Surrogate-model predictions

* I-4 Zr3Te(110) on Pm-3m YbPd(110): ML-r²SCAN+rVV10 work of separation 2.79 J/m²
* Fm-3m Al(110) on I4/mmm Ba2ZrS4(001): ML-r²SCAN+rVV10 (remark: this method failed a lab check: work of separation) work of separation 0.79 J/m²
* MgPdF6(0001) deposited on GaPO4(0001): ML-r²SCAN+rVV10 work of separation 1.74 J/m²
* SrHg(100) deposited on Ba2Bi2O5(100): ML-r²SCAN+rVV10 (remark: this method failed a lab check: work of separation) work of separation 1.33 J/m²
* K2PtCl4(111) deposited on Nd2O2Se(01-11): ML-r²SCAN+rVV10 work of separation 0.66 J/m²
* Pt(100) deposited on Ca(110): ML-r²SCAN+rVV10 work of separation 3.96 J/m²
* Ag(111) deposited on IrGe4(10-10): ML-r²SCAN+rVV10 work of separation 1.66 J/m²
* LiGaO2(010) (β-NaFeO2 type) covered by Ca(001): ML-r²SCAN+rVV10 (remark: this method failed a lab check: a work of adhesion's change between two substrates) work of separation 2.1 J/m²
* P42/mnm IrO2(100) on Fm-3m DyH2(111): ML-r²SCAN+rVV10 work of separation 4.16 J/m²
* TaO2(110) deposited on Ti3Al(10-10): ML-r²SCAN+rVV10 work of separation 3.59 J/m²
* C2/m NbAs2(20-1) on Fm-3m Ni(100): ML-r²SCAN+rVV10 work of separation 3.34 J/m²
* BaCu2S2(001) deposited on CdTe(111)B: ML-r²SCAN+rVV10 work of separation 0.8 J/m²
* Ti(0001) deposited on Au(100): ML-r²SCAN+rVV10 work of separation 4.34 J/m²
* LaSb(100) deposited on YZn(110): ML-r²SCAN+rVV10 work of separation 1.44 J/m²
* LaSe(100) deposited on CaBr2(100): ML-r²SCAN+rVV10 (remark: this method failed a lab check: work of separation) work of separation 0.43 J/m²
* PtTe(0001) deposited on AgInS2(110): ML-r²SCAN+rVV10 (remark: this method failed a lab check: work of separation) work of separation 0.37 J/m²